crystal  functional  remark  total dielectric constant (electronic + ionic)
amorphous 61.5SiO$_2$-28.2B$_2$O$_3$-10.3GeO$_2$ (mol%)  ML-r2SCAN  a learned potential made the glass  3.74
amorphous P49In32Ga19 oxide  ML-r2SCAN  a learned potential made the glass  8.2
amorphous 50.8Ga$_2$O$_3$-28.6ZrO$_2$-7.9La$_2$O$_3$-12.7TiO$_2$ (mol%)  ML-r2SCAN  a learned potential made the glass  15.8
a-Sb$_{15}$Ge$_5$N$_{80}$  ML-r2SCAN  a learned potential made the glass  12.7
amorphous 52SiO$_2$-45.9MgO-2Al$_2$O$_3$ (mol%)  ML-r2SCAN  a learned potential made the glass  6.77
amorphous Ta66Mo21Al13 oxide  ML-r2SCAN  a learned potential made the glass  15.6
amorphous Nb43La35Si22 oxide  ML-r2SCAN  a learned potential made the glass  18.0
amorphous 19.4Al$_2$O$_3$-36.1ZrO$_2$-34.8HfO$_2$-9.7La$_2$O$_3$ (mol%)  ML-r2SCAN  a learned potential made the glass  18.5